Estimates from a network trained on simulations for materials that may not exist

formula, functional, remark, hole barrier from the first layer into the second [eV]
"Mg₀.₁₂₅Cd₀.₁₈₇₅Zn₀.₆₈₇₅O/Ga₀.₇₅Al₀.₂₅N heterojunction, strained to In₀.₁₂₅Al₀.₈₇₅N (0001)", ML-HSE06 with spin–orbit coupling, this method failed a lab check, 0.27